Estimates, from a fitted model

For each compound: ML-estimated static relative permittivity; ML-estimated enthalpy of formation [eV/atom]; ML-estimated Debye temperature [K]; ML-estimated shear modulus [GPa]; ML-estimated volume per atom [Å^3]
Sr₂CdGe₂O₇ | 9.6 -2.42 364 35 15.1
Nd₃W(FO₂)₃ (P6₃/m, No. 176) | 18.8 -3.54 369 56 13.4
NdIn₃Cu₂O₈ | 18.3 -1.91 412 62 12.1
Si₃Bi₂Se₉ | 18.6 -0.44 183 14 27
CaSbNO₂ | 12.6 -1.70 327 31 15.6
BiOCl₀.₄H₀.₆ | 23.7 -0.99 192 20 16.7
Cr₁.₂La₀.₈O₃ | 18.7 -3.00 524 80 12.0
PbTi₀.₃₁Hf₀.₆₉O₃ | 177 -2.66 304 49 13.7
La6InTe3F15 | 14.9 -3.68 276 30 17.6
O₁₂Si₃Tl₂Y₂ | 11.0 -2.79 416 54 12.5
Ba₄CeTiClO₁₀ | 18.6 -3.06 323 36 17.0
Ba₅Nb₂As₂O₁₅ | 15.6 -2.84 332 38 15.9
GaO | 7.8 -1.99 375 38 14.7
HoTiSbO₆ | 18.9 -2.89 491 77 12.3
Rb5PCl2 | 8.2 -1.22 148 6.3 40
YTiNbO₆ | 25.2 -3.37 522 70 12.0